Learned estimates of DFT results (not first-principles results)

Compound; Space group; Functional; Result
NaBi2(CO3)3F; P-6m2; ML-r2SCAN meta-GGA; high-frequency dielectric constant 3.58
AlBO3; Pbcn; ML-r2SCAN meta-GGA; high-frequency dielectric constant 3.03
Li2TaNbO4; C2/c; ML-r2SCAN meta-GGA; high-frequency dielectric constant 7.72
K2SrTa2O7; Cmcm; ML-HSE06 hybrid DFT; high-frequency dielectric constant 3.72
Sr2Cu2O5; Pna21; ML-r2SCAN meta-GGA; high-frequency dielectric constant 4.96
BaMoO3F2; Pmmn; ML-HSE06 hybrid DFT; high-frequency dielectric constant 3.11
GaHfNbO6; I-4; ML-r2SCAN meta-GGA; electronic contribution to the dielectric constant from r2SCAN 5.15
ScO(OH); Pnma; ML-r2SCAN meta-GGA; electronic contribution to the dielectric constant from r2SCAN 3.62
Sr6V3Ga4Ni4Ge3O28; I4/mmm; ML-HSE06, on the structure from r2SCAN+U; optical dielectric constant ε∞ calculated with HSE06 3.96
SrPrInS4; Pnma; ML-HSE06 hybrid DFT; high-frequency dielectric constant 5.27
Cs5BiHfO3; Cmc21; ML-HSE06 hybrid DFT; high-frequency dielectric constant 4.13
Tl2Zn4Cd5Te10; Pmma; ML-r2SCAN and r2SCAN+rVV10; high-frequency dielectric constant 8.7
SrVO2(NpO4); P21/c; ML-r2SCAN meta-GGA; high-frequency dielectric constant 4.11
Zr2PtO6; Pca21; ML-r2SCANh; high-frequency dielectric constant 5.59
TaI2Cl2; Immm; ML-r2SCAN and r2SCAN+rVV10; high-frequency dielectric constant 5.19
CaIn2P2; P63/mmc; ML-r2SCAN meta-GGA; electronic contribution to the dielectric constant from r2SCAN 10.1
HfTaO3N; P-1; ML-r2SCAN meta-GGA; electronic contribution to the dielectric constant from r2SCAN 6.02
Fr3BeH5; I4/mcm; ML-r2SCAN meta-GGA; electronic contribution to the dielectric constant from r2SCAN 3.16
Al3Cd3Sb3Te2Se; Pca21; ML-HSE06, on the structure from r2SCANh; optical dielectric constant ε∞ calculated with HSE06 8.2
Al2Sn3N4O17; P21/m; ML-r2SCAN and PBEsol; high-frequency dielectric constant 3.34
Ca4OF6; P42/nmc; ML-HSE06 hybrid DFT; high-frequency dielectric constant 2.24
Na2ThWN4; Pc; ML-r2SCAN meta-GGA; electronic contribution to the dielectric constant from r2SCAN 5.17
CaSnO3; Cmcm; ML-HSE06 hybrid DFT; high-frequency dielectric constant 3.70
Si3NbO6; P1; ML-r2SCAN and HSE06; high-frequency dielectric constant 3.37
CeMgSbN; P-62c; ML-r2SCAN meta-GGA; high-frequency dielectric constant 17.4
ZnAlRhO4; Fddd; ML-r2SCAN meta-GGA; electronic contribution to the dielectric constant from r2SCAN 4.89
La2Hf5Ta2O17; P-1; ML-r2SCANh; high-frequency dielectric constant 4.85
Ba2OAtF; C2/m; ML-r2SCAN meta-GGA; high-frequency dielectric constant 3.48
HgAl3SiP5; P21; ML-r2SCAN meta-GGA; electronic contribution to the dielectric constant from r2SCAN 8.8
Gd2MoO6; I41/acd; ML-r2SCAN and HSE06; high-frequency dielectric constant 4.09
Cs4Gd4Mn4Se9S3; P-1; ML-HSE06 hybrid DFT; high-frequency dielectric constant 5.08
LiAt; F-43m; ML-r2SCAN meta-GGA; electronic contribution to the dielectric constant from r2SCAN 3.37